Estimates for ideal, clean interfaces

surrogate r2SCAN+rVV10 gives a Pnma Pd₃B(001)/Fm3̄m La(110) stack a W_sep of 3.37 J m-2. surrogate r2SCAN+rVV10 gives Pa-3 PdSb2(100) on Fm-3m LaBi(100) a W_sep of 1.14 J m-2. surrogate r2SCAN+rVV10 gives a Fd3̄m Ti₂C(100)/P4/mmm TiAlN₂(001) [rock salt (100)] stack a W_sep of 4.94 J m-2. surrogate r2SCAN+rVV10 predicts that a Pm3̄m TbZn(110)/Fm3̄m SnTe(110) stack (remark: this method failed a lab check: work of separation) has a W_sep of 1.61 J m-2. surrogate r2SCAN+rVV10 gives a F4̄3m CdS(111)A/R3̄m KHoS₂(0001) stack a W_sep of 0.42 J m-2. surrogate r2SCAN+rVV10 gives Pm-3m ScF3(110) on Fm-3m K2PdCl6(110) a W_sep of 0.46 J m-2. surrogate r2SCAN+rVV10 gives Ba(110) on Mo-ended Mo3Si(110) (A15 structure) (remark: this method has passed no lab check, and failed one on pairs that react) a W_sep of 2.26 J m-2. surrogate r2SCAN+rVV10 gives a F4̄3m GaAs(110)/I4̄2d CuAlS₂(101) stack a W_sep of 0.77 J m-2.